Properties predicted by machine learning for materials that may not exist (not simulated directly)

According to ML-HSE06 with spin–orbit coupling, In0.4375Ga0.5625As/In0.4375Al0.3125Ga0.25P on InP(001) (remark: this method failed a lab check) has a VBO (In₀.₄₃₇₅Ga₀.₅₆₂₅As relative to In₀.₄₃₇₅Al₀.₃₁₂₅Ga₀.₂₅P) of 0.41 eV.
At the ML-HSE06 level, Cl on O's site in CdZnO2 (Pna21) (remark: further charges may be stable) shows a (+1/0) level relative to the valence band maximum of 1.57 eV.